Machine-learning estimates, not calculations

Formula  Theory  Remark  Result
rhombohedral CuRhO2(01-12) on a hexagonal CuScO2(10-10) substrate  ML-r2SCAN+rVV10  -  work of separation per unit area 1.5 J/m^2
tetragonal Ta2Se(001) on a cubic Yb(110) substrate  ML-r2SCAN+rVV10  -  work of separation per unit area 1.1 J/m^2
orthorhombic CoGe2(111) on a tetragonal Cr5B3(001) substrate  ML-r2SCAN+rVV10  -  work of separation per unit area 4.7 J/m^2
cubic PdCu3(111) on an orthorhombic ScAlN2(100) [wurtzite (11-20)] substrate  ML-r2SCAN+rVV10  this method failed a lab check: work of separation  work of separation per unit area 1.9 J/m^2
Na(110) on YF3(010) (β-YF3 structure)  ML-r2SCAN+rVV10  this method failed a lab check: a work of adhesion's change between two substrates  interface separation energy 0.4 J/m^2
cubic CsF(110) on a half-Heusler LiAlSi(110) substrate  ML-r2SCAN+rVV10  -  work of separation per unit area 0.8 J/m^2
orthorhombic VB(010) on a hexagonal LiO(11-20) substrate  ML-r2SCAN+rVV10  this method failed a lab check: work of separation  work of separation per unit area 6.1 J/m^2
cubic Fe(110) on a fcc Cu(100) substrate  ML-r2SCAN+rVV10  -  work of separation per unit area 3.6 J/m^2
trigonal TiTe2(0001) on a tetragonal Hf5Te4(110) substrate  ML-r2SCAN+rVV10  -  work of separation per unit area 0.7 J/m^2
Ni(111) on a X1 oxyorthosilicate-structured La2SiO5(100) substrate  ML-r2SCAN+rVV10  this method failed a lab check: a work of adhesion's change between two substrates  interface separation energy 1.2 J/m^2
tetragonal WSi2(101) on a hexagonal V2AlC(0001) substrate  ML-r2SCAN+rVV10  -  work of separation per unit area 4.6 J/m^2
TiSi2(010) [Cmcm] on an orthorhombic BaSiO3(001) substrate  ML-r2SCAN+rVV10  this method failed a lab check: work of separation  work of separation per unit area 1 J/m^2
Fm-3m Co(100) on P4/nmm BiOBr(001)  ML-r2SCAN+rVV10  this method failed a lab check: work of separation  work of separation per unit area 0.5 J/m^2
monoclinic NdSe2(100) on a cubic MgS(100) substrate  ML-r2SCAN+rVV10  -  work of separation per unit area 0.4 J/m^2
cubic HfRu(100) on a B2 ErMg(100) substrate  ML-r2SCAN+rVV10  -  work of separation per unit area 3.8 J/m^2
monoclinic Ni3Sn4(100) on a cubic YB12(100) substrate  ML-r2SCAN+rVV10  -  work of separation per unit area 2.6 J/m^2
tetragonal Mn2Au(001) on an orthorhombic Sc2Te3(001) substrate  ML-r2SCAN+rVV10  this method failed a lab check: work of separation  work of separation per unit area 1.3 J/m^2
tetragonal CuGaSe2(101) on a tetragonal AlGaAs2(100) [zincblende (110)] substrate  ML-r2SCAN+rVV10  -  work of separation per unit area 0.7 J/m^2
hexagonal Cd(0001) on an orthorhombic CoB(210) substrate  ML-r2SCAN+rVV10  -  work of separation per unit area 1.9 J/m^2
pyrite-type PtAs2(110) on a rock-salt MgO(100) substrate  ML-r2SCAN+rVV10  -  work of separation per unit area 0.5 J/m^2
trigonal Co2AlSi2(0001) on a rhombohedral RbLuS2(0001) substrate  ML-r2SCAN+rVV10  this method failed a lab check: work of separation  work of separation per unit area 0.5 J/m^2
Au(111) on a scheelite-structured CaMoO4(001) substrate  ML-r2SCAN+rVV10  this method failed a lab check: a work of adhesion's change between two substrates  interface separation energy 0.4 J/m^2
Pm-3m ScAl3(110) on P63mc CdS(10-10)  ML-r2SCAN+rVV10  this method failed a lab check: work of separation  work of separation per unit area 1.3 J/m^2
rhombohedral HgIn(01-12) on a cubic AgCl(100) substrate  ML-r2SCAN+rVV10  this method failed a lab check: work of separation  work of separation per unit area 0.7 J/m^2